ML-DFT (r2SCAN) gives Y4ScRh5 [No. 123] a shear modulus of 40.2 GPa.

ML-DFT (r2SCAN) predicts that Y8Mg6InPt [R-3] has a shear modulus of 25.7 GPa.